Compound & Space group & Functional & Single-crystal elastic constant C33 [GPa] \\
\hline
Ba$_8$Li$_2$Ca$_7$V$_7$Ge$_7$Au$_3$ & R3m & ML-r2SCAN+rVV10 & 59 \\
Sc2WO6 & Pnnm & ML-DFT-r2SCAN & 301 \\
Ra2TiGe2O8 & P4bm & ML-DFT-r2SCAN & 92 \\
Mg2PdAu4 & I4/mmm & ML-DFT-r2SCAN & 164 \\
Sr2Sc5Al5 & Pmmm & ML-DFT-r2SCAN & 97 \\
Mn$_3$(PO$_4$)$_2$ & P2$_1$/c & ML-r2SCAN+U & 143 \\
BaRu$_2$GaSn & I4mm & ML-DFT-r2SCAN & 64 \\
La$_3$Ni$_8$Rh & Amm2 & ML-DFT-r2SCAN & 190 \\